1. amorphous aluminum silicon titanium oxynitride (Al0.55Si0.4Ti0.05O1.011N0.476): an ML model of a learned potential volumetric mass density 2.85 g/cm³
2. amorphous Sb86Ta14 oxide: an ML model of a learned potential volumetric mass density 4.78 g/cm³
3. amorphous Ge13Si15Sb3Se47S22: an ML model of a learned potential volumetric mass density 3.15 g/cm³
4. amorphous As47Al37Y16 oxide: an ML model of a learned potential volumetric mass density 3.71 g/cm³
5. a-Se0.7Te0.21As0.09: an ML model of a learned potential volumetric mass density 4.58 g/cm³
6. a-Ta0.67Mg0.2Si0.13Ox: an ML model of a learned potential volumetric mass density 5.87 g/cm³
7. a-Si0.39Te0.36Ge0.15Se0.1: an ML model of a learned potential volumetric mass density 4.19 g/cm³
8. a-Sr0.61Si0.32Mg0.07Ox: an ML model of a learned potential volumetric mass density 3.89 g/cm³
9. amorphous Al39Si25La21Mg15 oxide: an ML model of a learned potential volumetric mass density 3.65 g/cm³
10. amorphous Mg42Ta37Al21 oxynitride with 35% N: an ML model of a learned potential volumetric mass density 5.56 g/cm³
11. amorphous Si11Ga8Te81: an ML model of a learned potential volumetric mass density 5.17 g/cm³
12. a-Al0.71Mg0.29Ox: an ML model of a learned potential volumetric mass density 2.88 g/cm³
13. amorphous Se93Y7 oxide: an ML model of a learned potential volumetric mass density 3.77 g/cm³
14. amorphous Si76Al15Ta9 oxide: an ML model of a learned potential volumetric mass density 2.67 g/cm³
15. a-Se0.5Ge0.38Sb0.12: an ML model of a learned potential volumetric mass density 4.80 g/cm³
16. amorphous Si78Sc12Al10 oxynitride with 36% N: an ML model of a learned potential volumetric mass density 2.75 g/cm³
17. amorphous gallium tantalum aluminum oxynitride (Ga0.52Ta0.28Al0.2O1.043N0.491): an ML model of a learned potential volumetric mass density 5.46 g/cm³
18. a-Se0.67Si0.18Ga0.15: an ML model of a learned potential volumetric mass density 3.68 g/cm³
19. amorphous silicon tantalum yttrium scandium oxynitride (Si0.39Ta0.37Y0.2Sc0.04O1.032N0.688): an ML model of a learned potential volumetric mass density 5.60 g/cm³
20. amorphous silicon tantalum oxynitride (Si0.85Ta0.15O1.723N0.235): an ML model of a learned potential volumetric mass density 3.11 g/cm³
21. amorphous SiMgOxNy (Si:Mg = 54:46, O:N = 92:8): an ML model of a learned potential volumetric mass density 2.64 g/cm³
22. amorphous Mg49Si38Y13 oxide: an ML model of a learned potential volumetric mass density 3.14 g/cm³
23. amorphous germanium magnesium aluminum oxynitride (Ge0.62Mg0.26Al0.12O1.35N0.22): an ML model of a learned potential volumetric mass density 3.56 g/cm³
24. a-As0.36Se0.35Te0.17Ga0.12: an ML model of a learned potential volumetric mass density 4.73 g/cm³
25. a-Te0.43Ge0.4Si0.17: an ML model of a learned potential volumetric mass density 4.82 g/cm³
26. a-S0.33Te0.27As0.26Si0.14: an ML model of a learned potential volumetric mass density 3.61 g/cm³
27. amorphous Sb49La43Ta8 oxide: an ML model of a learned potential volumetric mass density 5.50 g/cm³
28. amorphous yttrium silicon titanium oxynitride (Y0.53Si0.37Ti0.1O1.583N0.101): an ML model of a learned potential volumetric mass density 4.13 g/cm³
29. a-S0.65Ge0.18Sb0.17: an ML model of a learned potential volumetric mass density 3.19 g/cm³
30. amorphous Si52Sc48 oxide: an ML model of a learned potential volumetric mass density 2.92 g/cm³
31. amorphous silicon yttrium oxynitride (Si0.8Y0.2O1.051N0.566): an ML model of a learned potential volumetric mass density 3.18 g/cm³
32. amorphous Sb22Al23Se49As6: an ML model of a learned potential volumetric mass density 4.57 g/cm³